# ML estimates for real and hypothetical materials

Calculations on the junction between NaSbO3 and PbSnO3 (substrate: KNbO3(001)) with an ML model of a dielectric-dependent hybrid + spin-orbit coupling (remark: this method failed a lab check) yield a VBO (NaSbO3 − PbSnO3) of -1.1 eV.

With ML-HSE06, we obtain for Ba on K's site in KBH4 [P42/nmc] (remark: further charges may be stable) a (+/0) CTL above the VBM of 6.4 eV.

With ML-r²SCAN, we obtain for platinum(II) sulfide (PtS) [P4_2/mbc, no. 135] a low-frequency dielectric constant of 16.

Calculations on amorphous In0.71Zn0.29Ox with ML-r2SCAN+rVV10 (remark: a learned potential made the glass) yield a Young's modulus (Y) of 105 GPa.

Calculations on K3(B12H12)Br [P2_12_12_1, no. 19] with ML-r²SCAN yield a CBM effective mass of 0.6 m_e.

With ML-r2SCAN+rVV10, we obtain for the (01-15) surface of Ca7TeBr12 [R-3] a surface energy σ of 0.3 J/m^2.

With ML-r2SCAN+rVV10 on a learned potential's paths, we obtain for Se migration by the vacancy mechanism in NbSe2 [R3m] (path: the easiest) a migration barrier of 1.2 eV.

Calculations on amorphous B0.64Al0.33Zn0.03O1.48 with ML-r2SCAN+rVV10 (remark: a learned potential made the glass) yield a Young's modulus (Y) of 59 GPa.

With an ML model of a dielectric-dependent hybrid + spin-orbit coupling, we obtain for the junction between PbSn0.75Zr0.25O3 and YInO3 (substrate: NdScO3(001)) (remark: this method failed a lab check) a CBO (YInO3 − PbZr0.25Sn0.75O3) of 1.0 eV.

Calculations on the (10-17) surface of CaCO3 [R3m] with ML-r2SCAN+rVV10 yield a surface energy σ of 0.7 J/m^2.

With ML-r2SCAN+rVV10, we obtain for the Si-terminated RuSi(111)/Cu(111) interface (remark: this method failed a lab check) a work of separation of 3.0 J/m^2.

Calculations on a SrVO3 contact to InAs(100) with ML-r²SCAN yield an interfacial energy γ of 0.1 J/m^2.

With ML-r²SCAN, we obtain for strontium yttrium germanide (SrYGe) [P-62m, no. 189] a G of 31 GPa.

With ML-r²SCAN, we obtain for amorphous Al0.53Y0.32La0.09Si0.06O1.53 (remark: a learned potential made the glass) a formation energy per atom of -3.4 eV/atom.

With an ML model of the study of adsorption in HSE06 (starting from r2SCAN's structures), we obtain for the (-111) surface of ZrScAl2Cu2Si4 [P-1] a HSE06 adsorption energy of NH3 of -1.0 eV.

With ML-r2SCAN+rVV10 with HSE06 band edges, we obtain for Ag(111) on BeO(11−20) (wurtzite structure) a Schottky barrier height for electrons of 5.0 eV.

Calculations on the Te_{i} defect in cadmium telluride (CdTe) [P6_3mc, no. 186] with ML-HSE06 (remark: further charges may be stable) yield a (+/0) CTL above the VBM of 0.3 eV.

With ML-r2SCAN+U, we obtain for NaLiMn(CO3)(PO4) [P21] a compression modulus of 63 GPa.

Calculations on ruthenium gallium germanide (Ru3GaGe2) [P2_12_12_1, no. 19] with ML-r²SCAN yield a G of 83 GPa.

Calculations on Ca6Lu6Cu5Cl3O16 [P-1] with ML-HSE06 yield a predicted energy gap of 3.7 eV.

With ML-r²SCAN, we obtain for intermetallic InOs3Rh4 [P-4m2, no. 115] a resistivity ρ at 300 K of 23 μΩ·cm.

With ML-r2SCAN+rVV10, we obtain for Sb2Se3(100)/Ta3N5(110) (remark: this method failed a lab check) a work of separation of 0.5 J/m^2.

With ML-r²SCAN, we obtain for barium lanthanum copper boride (Ba2LaCu3B7) [Pmmm, no. 47] a ΔHf of -0.2 eV/atom.

With ML-r2SCAN on a learned potential's paths, we obtain for oxygen diffusion via vacancies in calcium platinum molybdenum oxide (CaPtMoO6) [P312, no. 149] (ion charge: -2, path: the easiest) a migration barrier of 1.2 eV.

With ML-r2SCAN+rVV10, we obtain for SiNb2Zn4 [P2/m] a predicted energy gap of 0.0 eV.

Calculations on K4BN2Cl [P-1] with ML-r²SCAN yield a predicted energy gap of 1.6 eV.

Calculations on the V_{Ag} defect in silver thioarsenate (Ag3AsS4) [I-42m, no. 121] with ML-HSE06 (remark: further charges may be stable) yield a (0/-) CTL above the VBM of 0.1 eV.

With ML-r2SCAN on a learned potential's paths, we obtain for Zn_{i} migration in intermetallic SrZn3 [P6_3/mmc, no. 194] (path: the easiest) a migration barrier of 0.1 eV.

Calculations on the Mg_{Al} defect in magnesium aluminum selenide (Mg2Al2Se5) [P-3m1, no. 164] (in the growth regime where the defect forms most readily) with ML-r2SCAN+rVV10 with HSE06 band edges (remark: further charges may be stable) yield a formation energy with the Fermi level at midgap of -0.3 eV.

With ML-HSE06, we obtain for SrKTeCl [R-3m, no. 166] a predicted energy gap of 3.2 eV.

With ML-r2SCAN+rVV10, we obtain for Pnma SrZnO2(001) on F-43m CuCl(110) (remark: this method failed a lab check) a work of separation of 1.0 J/m^2.

Calculations on MnV2(PO4)2 [P2_1/c, no. 14] with ML-r2SCAN+U yield a CBM effective mass of 1.7 m_e.